Surrogate-model predictions

- monoclinic gallium(III) oxide, pair made of a selenium atom occupying an oxygen lattice site and a rhenium atom occupying a gallium lattice site (Se$_{\mathrm{O}}$–Re$_{\mathrm{Ga}}$): ML-predicted HSE06 (remark: shallow levels aren't counted) E(5+/4+) - E$_{VBM}$ 0.72 eV
- Si (silicon) (space group Fd$\bar{3}$m), migration of the lutetium interstitial, diamond-cubic, q = +1: ML-predicted r²SCAN migration barrier 1.82 eV
- wurtzite ZnO (space group P63mc), Ga on Zn's site next to interstitial Zn: ML-predicted HSE06 (remark: shallow levels aren't counted) E(3+/+) - E$_{VBM}$ 2.27 eV
- zinc-blende ZnSe (space group F-43m), Be on Zn's site next to Zr on Zn's site: ML-predicted HSE06 association energy for Be$_{\mathrm{Zn}}$[0] + Zr$_{\mathrm{Zn}}$[2+] ⇌ (Be$_{\mathrm{Zn}}$-Zr$_{\mathrm{Zn}}$)[2+] (> 0 is attractive) 0.12 eV
- C (space group Fd-3m), Sn on C's site next to interstitial O: ML-predicted HSE06 (remark: shallow levels aren't counted) E(+/0) - E$_{VBM}$ 0.49 eV
- zinc-blende SiGe (space group F-43m), Mg on Si's site next to O on Ge's site, an ordered alloy: surrogate HSE06 association energy for Mg$_{\mathrm{Si}}$[2-] + O$_{\mathrm{Ge}}$[+] ⇌ (Mg$_{\mathrm{Si}}$-O$_{\mathrm{Ge}}$)[-] (> 0 is attractive) 2.33 eV
- ZB gallium(III) arsenide, pair made of interstitial hydrogen and a calcium atom occupying a gallium lattice site (H$_{\mathrm{i}}$–Ca$_{\mathrm{Ga}}$): ML-predicted HSE06 association energy for Ca$_{\mathrm{Ga}}$[-] + H$_{\mathrm{i}}$[+] ⇌ (Ca$_{\mathrm{Ga}}$-H$_{\mathrm{i}}$)[0] (> 0 is attractive) 0.79 eV
- monoclinic hafnia (space group P2$_{1}$/c), pair made of a lutetium atom occupying a hafnium lattice site and an iodine atom occupying an oxygen lattice site (Lu$_{\mathrm{Hf}}$–I$_{\mathrm{O}}$): ML-estimated HSE06 (remark: shallow levels aren't counted) E$_{CBM}$ - E(4+/2+) 5.01 eV
- HfSiO4 (space group I41/amd), Mo on Hf's site next to Sc on Hf's site: ML-estimated HSE06 (remark: shallow levels aren't counted) E(0/-) - E$_{VBM}$ 3.53 eV
- alpha-gallium(III) nitride, pair made of a titanium atom occupying a gallium lattice site and a carbon atom occupying a gallium lattice site (Ti$_{\mathrm{Ga}}$–C$_{\mathrm{Ga}}$): ML-HSE06 (remark: shallow levels aren't counted) E(2+/+) - E$_{VBM}$ 2.43 eV
- β-silicon nitride (space group P6$_{3}$/m), pair made of a missing silicon atom and a scandium atom occupying a silicon lattice site (v$_{\mathrm{Si}}$–Sc$_{\mathrm{Si}}$): surrogate HSE06 (remark: shallow levels aren't counted) E(+/0) - E$_{VBM}$ 0.57 eV
- Si2N2O (space group Cmc21), Ge on Si's site next to interstitial Na: ML-HSE06 (remark: shallow levels aren't counted) E$_{CBM}$ - E(+/-) 2.46 eV
- ordered Hf$_{0.5}$Zr$_{0.5}$O$_{2}$ (space group Pc), pair made of a sulfur atom occupying an oxygen lattice site and an arsenic atom occupying a hafnium lattice site (S$_{\mathrm{O}}$–As$_{\mathrm{Hf}}$), an ordered alloy: ML-estimated HSE06 association energy for As$_{\mathrm{Hf}}$[-] + S$_{\mathrm{O}}$[0] ⇌ (As$_{\mathrm{Hf}}$-S$_{\mathrm{O}}$)[-] (> 0 is attractive) 1.02 eV
- 3C-silicon carbide, pair made of a germanium atom occupying a carbon lattice site and a germanium atom occupying a carbon lattice site (Ge$_{\mathrm{C}}$–Ge$_{\mathrm{C}}$): surrogate HSE06 association energy for Ge$_{\mathrm{C}}$[+] + Ge$_{\mathrm{C}}$[+] ⇌ (Ge$_{\mathrm{C}}$-Ge$_{\mathrm{C}}$)[2+] (> 0 is attractive) 0.2 eV
- hexagonal boron nitride, pair made of a tungsten atom occupying a boron lattice site and a hafnium atom occupying a boron lattice site (W$_{\mathrm{B}}$–Hf$_{\mathrm{B}}$): ML-HSE06 (remark: shallow levels aren't counted) E$_{CBM}$ - E(3+/2+) 4.75 eV
- Ag (elemental silver) (space group Fm$\bar{3}$m), silver-vacancy-assisted migration of silver-site cadmium, fcc: ML-estimated r²SCAN migration barrier 0.67 eV
- α-quartz silicon dioxide, pair made of interstitial hydrogen and an aluminum atom occupying a silicon lattice site (H$_{\mathrm{i}}$–Al$_{\mathrm{Si}}$): surrogate HSE06 association energy for Al$_{\mathrm{Si}}$[0] + H$_{\mathrm{i}}$[+] ⇌ (Al$_{\mathrm{Si}}$-H$_{\mathrm{i}}$)[+] (> 0 is attractive) 0.51 eV
- InGaZnO$_{4}$ (IGZO) (space group P2/m), pair made of a missing indium atom and a missing gallium atom (v$_{\mathrm{In}}$–v$_{\mathrm{Ga}}$), an ordered alloy: surrogate HSE06 (remark: shallow levels aren't counted) E$_{CBM}$ - E(0/2-) 1.5 eV
- rutile titania (space group P4$_{2}$/mnm), pair made of interstitial iron and a sodium atom occupying a titanium lattice site (Fe$_{\mathrm{i}}$–Na$_{\mathrm{Ti}}$): ML-HSE06 association energy for Fermi energy at mid-gap (> 0 is attractive) 0.64 eV
- m-zirconium dioxide, pair made of a rhenium atom occupying a zirconium lattice site and an arsenic atom occupying an oxygen lattice site (Re$_{\mathrm{Zr}}$–As$_{\mathrm{O}}$): ML-estimated HSE06 association energy for Fermi energy at mid-gap (> 0 is attractive) 1.48 eV
- alpha-quartz germania (space group P3$_{1}$21), pair made of a phosphorus atom occupying a germanium lattice site and a lithium atom occupying a germanium lattice site (P$_{\mathrm{Ge}}$–Li$_{\mathrm{Ge}}$): ML-estimated HSE06 (remark: shallow levels aren't counted) E(+/0) - E$_{VBM}$ 1.26 eV
- MgO (space group Fm-3m), Al on Mg's site next to Zn on Mg's site: ML-HSE06 (remark: shallow levels aren't counted) E(+/0) - E$_{VBM}$ 5.89 eV
- BeO (beryllia) (space group P6$_{3}$mc), oxygen-vacancy-assisted migration of oxygen-site fluorine, wurtzite, q = +1: estimated HSE06 migration barrier 4.77 eV
- CaF$_{2}$ (calcium fluoride) (space group Fm$\bar{3}$m), pair made of a zinc atom occupying a calcium lattice site and a boron atom occupying a calcium lattice site (Zn$_{\mathrm{Ca}}$–B$_{\mathrm{Ca}}$): ML-estimated HSE06 association energy for B$_{\mathrm{Ca}}$[2+] + Zn$_{\mathrm{Ca}}$[+] ⇌ (B$_{\mathrm{Ca}}$-Zn$_{\mathrm{Ca}}$)[3+] (> 0 is attractive) 0.08 eV